Predictions of a model fitted to DFT (not calculations):

ML-HSE06 hybrid DFT run on Pa7NaS5 (Cmcm) finished: predicted E_g = 0.00 eV
ML-r2SCAN+D4 run on SrPd5Se (P4/mmm) finished: enthalpy of formation = -0.38 eV per atom
ML-HSE06 + SOC run on AlSb0.25As0.75/In0.375Al0.625As0.75Sb0.25 interface on GaSb(001) (remark: this method failed a lab check) finished: conduction band offset (second layer relative to the first layer) = -0.05 eV
ML-r2SCAN+rVV10 run on SiTe glass (atomic ratio Si:Te = 54:46) (remark: a learned potential made the glass) finished: tensile modulus = 32.1 GPa
ML-r2SCAN+rVV10 with HSE06 band edges run on ScN(100)/MgAl2O4(110) junction finished: valence band offset (film relative to the substrate) = 3.13 eV
ML-r2SCAN meta-GGA run on Y8SN7 (Fm-3m), (100) surface finished: surface energy γ = 1.07 J/m²
ML-r2SCAN+rVV10 run on SrCa3AsCl5 (C2/m) finished: hole effective mass m_h* = 1.21 m_e
ML-r2SCAN+rVV10 run on LiBrO3 (P212121), (110) surface, from the bulk band edges finished: ionization potential (IP) = 7.72 eV
ML-r2SCAN meta-GGA run on TiFe3B2 (P6/mmm) finished: incompressibility = 207 GPa
ML-r2SCAN+D4 run on (101) KCdBr3 surface (P2_1) finished: ionization potential (IP) = 6.84 eV
ML-DFT (PBEsol) run on (221) S surface (P2_12_12) finished: surface energy γ = 0.13 J/m²
ML-r2SCAN with HSE06's shift run on amorphous Si22Ag27S19Te32 (remark: a learned potential made the glass; this method failed a lab check) finished: predicted Tauc-plot optical bandgap = 0.98 eV
ML-r2SCAN meta-GGA run on Hf2FePtIr2Al2 (P-4m2) finished: enthalpy of formation = -0.90 eV per atom
ML-r2SCAN meta-GGA run on NaBaUN3 (C2/c) finished: high-frequency dielectric constant = 6.85
ML-r2SCAN+rVV10 run on VSiS3 (F222) finished: incompressibility = 43.8 GPa
ML-r2SCAN meta-GGA run on (0001) Sm2O3 surface (P-3m1), from the bulk band edges (remark: 4f levels left out) finished: ionization potential (IP) = 6.25 eV
ML-r2SCAN meta-GGA run on Ti2Si2AgPt18 (P4/mmm) finished: plasma frequency ω_p = 3.56 eV
ML-r2SCAN, from the Fermi surface run on Mg2Pd3Si (R-3m) finished: mean free-carrier plasma frequency ω_pl = 4.39 eV
ML-r2SCAN+rVV10 with HSE06 band edges run on Mg(0001) on KCl(110) (rock salt structure) finished: n-type Schottky barrier = 2.11 eV
ML-r2SCAN meta-GGA run on As4Si (Cmmm) finished: enthalpy of formation = 0.09 eV per atom
ML-r2SCAN0 run on Na3AlF6 (P2_1/c) finished: predicted E_g = 7.71 eV
an ML model of a learned potential run on La–Si–O glass (25.1 at.% La, 12.4 at.% Si and 62.5 at.% O) finished: ρ = 5.23 g cm⁻³
ML-r2SCAN meta-GGA run on FeBeB2 (P-6m2) finished: plasma frequency ω_p = 3.38 eV
ML-r2SCAN+rVV10 run on Al–Si–O–N glass (28.3 at.% Al, 14.6 at.% Si, 28.6 at.% O and 28.6 at.% N) (remark: a learned potential made the glass) finished: ρ = 3.04 g cm⁻³